Surrogate-model predictions

Pm-3m KZnF3(100)/R-3 La4Ti3O12(0001)
functional: surrogate r²SCAN+rVV10
ideal work of separation (W_sep): 1.07 J/m^2

P-6m2 MoP(10-10)/F-43m CdTe(111)A
functional: surrogate r²SCAN+rVV10
remark: this method failed a lab check: work of separation
ideal work of separation (W_sep): 0.65 J/m^2